According to ML-r²SCAN+D3, amorphous Ga0.39Al0.08Se0.34S0.19 (remark: a learned potential made the glass) has an estimated Eg excluding tail states of 2.3 eV.
According to ML-hybrid DFT (HSE06), amorphous silicon aluminum scandium oxynitride (Al/(Si+Al+Sc) = 0.43, Sc/(Si+Al+Sc) = 0.09, N/(N+O) = 0.39) (remark: a learned potential made the glass) has an estimated electronic gap counting tail states of 4.1 eV.
According to ML-hybrid DFT (HSE06), amorphous Ga0.05Ge0.42Si0.24Te0.29 (remark: a learned potential made the glass) has an estimated Eg excluding tail states of 1.5 eV.
At the ML-hybrid DFT (HSE06) level, amorphous Mg0.62Al0.16Si0.12Ti0.1O1.3 (remark: a learned potential made the glass) shows an estimated electronic gap counting tail states of 4.7 eV.
According to ML-hybrid DFT (HSE06), amorphous Si12As6S60Se22 (remark: a learned potential made the glass) has an estimated Eg excluding tail states of 2.9 eV.
According to ML-hybrid DFT (HSE06), amorphous Y49Sc23As18Al10 oxide (remark: a learned potential made the glass) has an estimated electronic gap counting tail states of 4.9 eV.
At the ML-hybrid DFT (HSE06) level, amorphous Ge0.17As0.06Sb0.06Se0.71 (remark: a learned potential made the glass) shows an estimated Eg excluding tail states of 2.3 eV.
At the ML-DFT (r2SCAN) level, amorphous Y38Al37Ge25 oxide (remark: a learned potential made the glass) shows an estimated electronic gap counting tail states of 4.1 eV.
According to ML-DFT (r2SCAN), amorphous Al0.38Si0.32Y0.3O1.66 (remark: a learned potential made the glass) has an estimated electronic gap counting tail states of 4.5 eV.
At the ML-hybrid DFT (HSE06) level, amorphous Sb0.12Se0.88 (remark: a learned potential made the glass) shows an estimated Eg excluding tail states of 1.8 eV.
According to ML-hybrid DFT (HSE06), amorphous Ge91Al9 oxynitride with 20% N (remark: a learned potential made the glass) has an estimated electronic gap counting tail states of 3.7 eV.
At the ML-DFT (r2SCAN) level, amorphous Al74Mg18Sb8 oxide (remark: a learned potential made the glass) shows an estimated electronic gap counting tail states of 3.5 eV.
According to ML-hybrid DFT (HSE06), amorphous Si87Mg13 oxynitride with 21% N (remark: a learned potential made the glass) has an estimated electronic gap counting tail states of 4.8 eV.
According to ML-hybrid DFT (HSE06), amorphous aluminum gallium oxynitride (Ga/(Al+Ga) = 0.48, N/(N+O) = 0.29) (remark: a learned potential made the glass) has an estimated electronic gap counting tail states of 3.6 eV.
At the ML-hybrid DFT (HSE06) level, amorphous Si0.04Sb0.09Se0.87 (remark: a learned potential made the glass) shows an estimated Eg excluding tail states of 2.0 eV.
According to ML-r²SCAN+D3, amorphous Si0.11Sb0.05Se0.3S0.54 (remark: a learned potential made the glass) has an estimated Eg excluding tail states of 1.9 eV.
According to ML-DFT (r2SCAN), amorphous Si0.76Al0.16Y0.08O1.88 (remark: a learned potential made the glass) has an estimated electronic gap counting tail states of 4.8 eV.
At the ML-hybrid DFT (HSE06) level, amorphous As34Ge24Sb8S26Se8 (remark: a learned potential made the glass) shows an estimated Eg excluding tail states of 1.8 eV.
According to ML-DFT (r2SCAN), amorphous silicon yttrium aluminum titanium oxynitride (Y/(Si+Y+Al+Ti) = 0.22, Al/(Si+Y+Al+Ti) = 0.13, Ti/(Si+Y+Al+Ti) = 0.08, N/(N+O) = 0.36) (remark: a learned potential made the glass) has an estimated electronic gap counting tail states of 2.4 eV.
At the ML-hybrid DFT (HSE06) level, non-crystalline Y₁₅.₇Sr₁₂.₉Si₁₁.₇O₅₉.₈ (remark: a learned potential made the glass) shows an estimated electronic gap counting tail states of 5.1 eV.
At the ML-r²SCAN+D3 level, amorphous Si17Ge15S35O33 (remark: a learned potential made the glass) shows an estimated Eg excluding tail states of 3.1 eV.
According to ML-hybrid DFT (HSE06), amorphous Si0.07Sb0.14Se0.79 (remark: a learned potential made the glass) has an estimated Eg excluding tail states of 1.8 eV.
According to ML-hybrid DFT (HSE06), amorphous La75Sb25 oxynitride with 24% N (remark: a learned potential made the glass) has an estimated electronic gap counting tail states of 3.3 eV.
According to ML-r²SCAN+D3, amorphous As45Ge23Te32 (remark: a learned potential made the glass) has an estimated Eg excluding tail states of 1.1 eV.
According to ML-r²SCAN+D3, amorphous Ge22As37Se41 (remark: a learned potential made the glass) has an estimated Eg excluding tail states of 1.5 eV.
At the ML-DFT (r2SCAN) level, amorphous Si0.51Zr0.49O2 (remark: a learned potential made the glass) shows an estimated electronic gap counting tail states of 4.1 eV.
At the ML-DFT (r2SCAN) level, amorphous Sr0.42Al0.29Si0.18Ta0.11O1.49 (remark: a learned potential made the glass) shows an estimated electronic gap counting tail states of 4.2 eV.
At the ML-DFT (r2SCAN) level, amorphous Mg38Si32Al21Y9 oxide (remark: a learned potential made the glass) shows an estimated electronic gap counting tail states of 4.3 eV.
According to ML-r²SCAN+D3, amorphous Ge0.22Si0.12Te0.66 (remark: a learned potential made the glass) has an estimated Eg excluding tail states of 1.0 eV.
At the ML-hybrid DFT (HSE06) level, amorphous Si86Ti7La7 oxynitride with 15% N (remark: a learned potential made the glass) shows an estimated electronic gap counting tail states of 3.8 eV.
At the ML-r²SCAN+D3 level, amorphous Ge0.46Te0.54 (remark: a learned potential made the glass) shows an estimated Eg excluding tail states of 0.9 eV.
According to ML-r²SCAN+D3, amorphous As0.3Te0.62Se0.08 (remark: a learned potential made the glass) has an estimated Eg excluding tail states of 1.0 eV.